Machine-learning estimates, not calculations

ML-predicted r2SCAN meta-GGA run on elemental silicon [Fd-3m], Li–vacancy pair moving on the Si sublattice, diamond-cubic, q = 0 finished: migration barrier = 1.43 eV
estimated HSE06 hybrid DFT run on monoclinic hafnium dioxide, F–P complex (F_i–P_Hf) finished: pairing energy (positive if bound) for P_Hf′′′ + F_i′ ⇌ (P_Hf-F_i)′′′′ = -0.1 eV
estimated HSE06 hybrid DFT run on zinc blende gallium(III) antimonide, Ag–Ag complex (Ag_Ga–Ag_Ga) (remark: shallow levels aren't counted) finished: trap level E_t − E_v (0/-1) = 0.13 eV
surrogate HSE06 hybrid DFT run on monoclinic zirconium oxide, In–I complex (In_Zr–I_O) finished: pairing energy (positive if bound) for I_O^••• + In_Zr^• ⇌ (I_O-In_Zr)^•••• = 1.25 eV
ML-estimated HSE06 hybrid DFT run on BN [F-43m], Sc on B's site next to a vacancy of B finished: pairing energy (positive if bound) for Sc_B^× + V_B′′′ ⇌ (Sc_B-V_B)′′′ = 1.24 eV
surrogate HSE06 hybrid DFT run on 4H-carborundum, Ga–B complex (Ga_C–B_C) (remark: shallow levels aren't counted) finished: trap level E_t − E_v (-1/-2) = 2.07 eV
estimated r2SCAN meta-GGA run on nickel disilicide [Fm-3m], F–vacancy pair moving on the Ni sublattice, fluorite-type finished: migration barrier = 2.56 eV
estimated HSE06 hybrid DFT run on low quartz (silicon dioxide), K–vacancy complex (K_i–V_Si) (remark: shallow levels aren't counted) finished: trap level E_t − E_v (+1/0) = 2.05 eV
estimated r2SCAN meta-GGA run on Ga2O3 [C2/m], P migration by the interstitial mechanism, β-phase, charge +1 finished: migration barrier = 0.81 eV
surrogate HSE06 hybrid DFT run on wurtzite aluminium nitride [P63mc], K–Zr complex (K_i–Zr_Al) finished: pairing energy (positive if bound) for Zr_Al′ + K_i^• + e⁻ ⇌ (Zr_Al-K_i)′ = 1.35 eV
ML-predicted r2SCAN meta-GGA run on aluminium oxide [R-3c], Ni–vacancy pair moving on the Al sublattice, corundum, q = -4 finished: migration barrier = 2.32 eV
surrogate r2SCAN meta-GGA run on ordered Hf0.5Zr0.5O2 [Pc], N interstitial migration, ordered ferroelectric, q = -1 finished: migration barrier = 0.87 eV